Machine-learning estimates, not calculations

chalcopyrite CuInTe$_2$(001) on top of Ruddlesden-Popper Ca$_3$Ti$_2$O$_7$(100)
functional: ML-estimated r2SCAN+rVV10
work of separation: 0.4 J/m²

I4/mmm In(101) on P42/mnm CrO2(101)
functional: ML-estimated r2SCAN+rVV10
work of separation: 1.3 J/m²

tetragonal Nb$_3$B$_2$(111) on top of monoclinic La$_2$Si$_2$O$_7$(001)
functional: ML-estimated r2SCAN+rVV10
remark: this method failed a lab check: work of separation
work of separation: 1.7 J/m²

monoclinic Ni$_3$Sn$_4$(001) on top of cubic BaSnO$_3$(110)
functional: ML-estimated r2SCAN+rVV10
remark: this method failed a lab check: work of separation
work of separation: 1.3 J/m²

hexagonal MnAs(10$\bar{1}$0) on top of orthorhombic Si$_2$N$_2$O(100)
functional: ML-estimated r2SCAN+rVV10
remark: this method failed a lab check: work of separation
work of separation: 1.9 J/m²

orthorhombic LaGaO$_3$(100) on top of antifluorite Na$_2$O(110)
functional: ML-estimated r2SCAN+rVV10
work of separation: 1.7 J/m²

tetragonal Y$_2$BiO$_2$(103) on top of bcc Mo(110)
functional: ML-estimated r2SCAN+rVV10
work of separation: 2.3 J/m²

Heusler Co$_2$MnGe(110) on top of orthorhombic Sr$_2$Ta$_2$O$_7$(010)
functional: ML-estimated r2SCAN+rVV10
remark: this method failed a lab check: work of separation
work of separation: 1.1 J/m²